formula	theory	remark	n-type Schottky barrier [eV]
Zr6FeAl2 on SiGe(001)	ML-r²SCAN with HSE06 band edges	this method failed a lab check	0.45
TiNi contact on AlGaN<sub>2</sub> (000-1)	ML-r²SCAN with HSE06 band edges	this method failed a lab check	1.33
PdSn on β-Ga2O3(001)	ML-r²SCAN with HSE06 band edges	this method failed a lab check	1.05
BaGe6 on Si(001)	ML-r²SCAN with HSE06 band edges	this method failed a lab check	0.55
MoIr on ZnO(000-1)	ML-r²SCAN with HSE06 band edges	this method failed a lab check	0.06
ZrRuSi on AlN(0001)	ML-r²SCAN with HSE06 band edges	this method failed a lab check	2.68
ScNi<sub>2</sub> contact on Si (110), with Pt segregated at the interface	ML-r²SCAN with HSE06 band edges	this method failed a lab check	0.52
TiNi contact on α-Ga<sub>2</sub>O<sub>3</sub> (0001)	ML-r²SCAN with HSE06 band edges	this method failed a lab check	0.00
Ti<sub>2</sub>Cu<sub>3</sub> contact on Si (110), with Be segregated at the interface	ML-r²SCAN with HSE06 band edges	this method failed a lab check	0.42
PdSn<sub>4</sub> contact on 6H-SiC (0001)	ML-r²SCAN with HSE06 band edges	this method failed a lab check	1.19
Pt<sub>3</sub>Zn contact on InAs (110)	ML-r²SCAN with HSE06 band edges	this method failed a lab check	-0.39
LaSi<sub>2</sub> contact on ZnO (10-10)	ML-r²SCAN with HSE06 band edges	this method failed a lab check	-0.36
Sc2Pt on N-terminated diamond(001)	ML-r²SCAN with HSE06 band edges	this method failed a lab check	3.59
Ni contact on α-Ga<sub>2</sub>O<sub>3</sub> (11-20)	ML-r²SCAN with HSE06 band edges	this method failed a lab check	1.04
WNi<sub>4</sub> contact on 4H-SiC (000-1)	ML-r²SCAN with HSE06 band edges	this method failed a lab check	1.33
NiP contact on Ga<sub>2</sub>AsP (110)	ML-r²SCAN with HSE06 band edges	this method failed a lab check	1.09